Estimated by a model fitted to DFT

compound; functional; remark; result
cubic TiC(100) grown on orthorhombic BaAg₂(112); estimated r2SCAN+rVV10; -; interface separation energy 1.45 J/m^2
Pm-3m ZrIr3(111) on P63/mmc Sm(0001); estimated r2SCAN+rVV10; -; interface separation energy 3.96 J/m^2
I4/mmm NbGa3(112) on P21/m TaSe3(001); estimated r2SCAN+rVV10; -; interface separation energy 1.04 J/m^2
P-6m2 WC(11-20) on I4/mcm Ta5Si3(110); estimated r2SCAN+rVV10; -; interface separation energy 4.82 J/m^2
hexagonal ZrB₂(10-11) grown on cubic Cu₃NbS₄(110); estimated r2SCAN+rVV10; this method failed a lab check: work of separation; interface separation energy 1.64 J/m^2
hexagonal TiSe(10-10) grown on tetragonal CuAu(110); estimated r2SCAN+rVV10; -; interface separation energy 1.4 J/m^2
cubic CoSi₂(110) grown on chalcopyrite AgGaTe₂(101); estimated r2SCAN+rVV10; this method failed a lab check: work of separation; interface separation energy 1.24 J/m^2
interface between Re(0001) and Al-terminated Ti₃AlC₂(0001); estimated r2SCAN+rVV10; this method has passed no lab check, and failed one on pairs that react; work of interfacial separation per unit area 4.16 J/m^2
fcc Cu(111) grown on cubic Ir₃Ge₇(100); estimated r2SCAN+rVV10; -; interface separation energy 2.4 J/m^2
interface between Rh(111) and PtSi(111); estimated r2SCAN+rVV10; this method has passed no lab check, and failed one on pairs that react; work of interfacial separation per unit area 3.84 J/m^2
orthorhombic Ru₄Si₃(001) grown on PbFCl-type LaSF(101); estimated r2SCAN+rVV10; this method failed a lab check: work of separation; interface separation energy 1.4 J/m^2
fcc Pb(100) grown on fluorite-type HgF₂(111); estimated r2SCAN+rVV10; this method failed a lab check: work of separation; interface separation energy 1.36 J/m^2
tetragonal CuAu(001) grown on orthorhombic PtGeSe(010); estimated r2SCAN+rVV10; this method failed a lab check: work of separation; interface separation energy 1.94 J/m^2
rhombohedral Ba₂BiSbO₆(11-20) grown on orthorhombic LaYO₃(001); estimated r2SCAN+rVV10; -; interface separation energy 2.26 J/m^2
SiO₂(001) (P4₃2₁2) grown on rhombohedral KLaO₂(10-14); estimated r2SCAN+rVV10; -; interface separation energy 2.25 J/m^2
tetragonal CuGaS₂(101) grown on rhombohedral LaCuO₂(01-12); estimated r2SCAN+rVV10; -; interface separation energy 1.07 J/m^2
NiAs-type RhTe(10-11) grown on WC-type MoP(10-11); estimated r2SCAN+rVV10; -; interface separation energy 2.62 J/m^2
D022 NbGa₃(112) grown on cubic SrO(100); estimated r2SCAN+rVV10; this method failed a lab check: work of separation; interface separation energy 1.17 J/m^2
cubic LuPd(100) grown on hexagonal AuSn(10-11); estimated r2SCAN+rVV10; -; interface separation energy 3.13 J/m^2
fcc Pt(111) grown on tetragonal MnO₂(100); estimated r2SCAN+rVV10; this method failed a lab check: work of separation; interface separation energy 1.35 J/m^2
orthorhombic NiGe(101) grown on α-MoB(001); estimated r2SCAN+rVV10; -; interface separation energy 3.56 J/m^2
monoclinic TaSe₃(001) grown on cubic HfPdSn(110); estimated r2SCAN+rVV10; this method failed a lab check: work of separation; interface separation energy 1.49 J/m^2
Im-3m Cs(100) on P63/mmc Ti3SiC2(10-12); estimated r2SCAN+rVV10; -; interface separation energy 0.92 J/m^2
Sr(001) on Al-ended AlB2(0001) (aluminium diboride structure); estimated r2SCAN+rVV10; this method has passed no lab check, and failed one on pairs that react; work of interfacial separation per unit area 1.41 J/m^2